Predictions of a model fitted to DFT for real and hypothetical materials

Task: estimate the ML-r2SCAN meta-GGA result for La3Ga4Cl [I4/mcm].
Answer: intrinsic resistivity at 300 K 59 μΩ·cm

Q: What does ML-r2SCAN meta-GGA give for Nb<sub>3</sub>B<sub>4</sub> [Immm, #71]?
A: The intrinsic resistivity at 300 K is 9.8 μΩ·cm.